Machine-learning estimates, not calculations

WB(001)/GaAs(110) interface by ML-predicted r2SCAN+rVV10 (remark: this method failed a lab check: work of separation) -> work of separation W_sep 1.56 J/m^2
Ima2 Ba2In2O5(100) on P42/mnm GeO2(110) by ML-predicted r2SCAN+rVV10 -> work of separation W_sep 2.14 J/m^2